## YPtZn₃ in P2₁/m, #11
ML-r2SCAN results
mass per unit volume: 9.1 g/cm^3

## LaPdAg in Pmma, #51
ML-r2SCAN results
mass per unit volume: 8.45 g/cm^3

## Ca₃ZrPt₃Rh₄ in P3̄m1, #164
ML-r2SCAN results
mass per unit volume: 10.2 g/cm^3

## MoNiSn in Pnma, #62
ML-r2SCAN results
mass per unit volume: 9.5 g/cm^3

## TaGa7ReB4C in Pmma
ML-r2SCAN results
mass per unit volume: 8.19 g/cm^3

## ThFeAs in P4/nmm, #129
ML-r2SCAN results
mass per unit volume: 10.1 g/cm^3

## Y₄SiO₈ in P2₁, #4
ML-r2SCAN results
mass per unit volume: 4.87 g/cm^3

## BaCu₅GaP₂ in P4/mmm, #123
ML-r2SCAN results
mass per unit volume: 6.53 g/cm^3